Machine-learning estimates, not calculations

film of cubic SrF2(111) on rhombohedral KSmS2(0001)
functional: ML-r²SCAN+rVV10
work of separation: 0.22 J/m²

film of orthorhombic ZrPtGe(001) on monoclinic BiSe2(10-1)
functional: ML-r²SCAN+rVV10
remark: this method failed a lab check: work of separation
work of separation: 2.18 J/m²